formula; symmetry; case; functional; remark; result
monoclinic AlN₄Y₃; Cm, monoclinic; yttrium vacancy, in the growth regime where the defect forms most readily; ML-r²SCAN with HSE06 band edges; further charges may be stable; formation energy with Fermi level in mid gap 5.26 eV
interface of In₀.₂₅Ga₀.₇₅As₀.₀₆₂₅P₀.₉₃₇₅ with AlAsP (6.25% P), strained to AlAs (110); -; -; ML-HSE06 + SOC; this method failed a lab check; electron barrier from the first layer into the second -0.05 eV
triclinic Al₃B₉Ba₃H₄O₂₄Pb; P1, triclinic; -; ML-DFT (r2SCAN); without LO-TO splitting; top optical phonon 3313 cm⁻¹
monoclinic Ca₂Ga₂Mg₃Sc₃(101); P2₁/m, monoclinic; -; ML-DFT (r2SCAN); -; surface energy 0.91 J/m²
amorphous SiO2/HfO2 with an oxide layer of 50% Gd and 50% Mg; -; -; ML-DFT (r2SCAN); "a learned potential made the glass; this method failed a lab check; the HfO2 is largely crystalline"; threshold shift -0.408 V
half-Heusler YPtSb(110)/orthorhombic Ge₂ON₂(110) heterojunction; -; -; ML-r²SCAN+rVV10 with HSE06 band edges; -; valence offset (film less substrate) 3.23 eV
hexagonal Br₉Fe₂K₃; P6₃/mmc, hexagonal; 300 K; ML-r²SCAN+U+rVV10; -; isotopically pure lattice thermal conductivity 0.38 W/(m K)
monoclinic AlO₃Y; C2/c, monoclinic; aluminum on the yttrium site, in the growth regime where the defect forms most readily; ML-r²SCAN with HSE06 band edges; further charges may be stable; formation energy with Fermi level in mid gap 2.31 eV
monoclinic AlAu₆Sr₂Zn; C2/m, monoclinic; -; ML-DFT (r2SCAN); -; energy of formation -0.56 eV per atom
Sc10SiSn2As3; P-62m; Sn and As on each other's sites, charge: 0; ML-DFT (r2SCAN); -; energy to exchange two nearby atoms 0.55 eV
GaAl3N4; Pmn21; (010) surface; ML-r²SCAN+U; -; surface energy 2.23 J/m²
amorphous Si49Mg20Y20Al11 oxynitride with 18% N; -; -; ML-r²SCAN+rVV10; a learned potential made the glass; Young's modulus 115 GPa
orthorhombic AgAl₅S₁₂Se₂Si₃; Imm2, orthorhombic; -; ML-r²SCAN+D4; -; energy of formation -0.94 eV per atom
a-Ga₄Ge₂₂Se₇₄; -; -; ML-r²SCAN+D3; a learned potential made the glass; predicted gap without tail states 1.70 eV
monoclinic Ca₂LaO₆Ta; Pc, monoclinic; -; ML-r²SCAN+rVV10; -; bulk modulus 143 GPa
tetragonal Co₂InSbTi₂; I-42d, tetragonal; -; ML-DFT (r2SCAN); -; mean electron mass 2.40 electron masses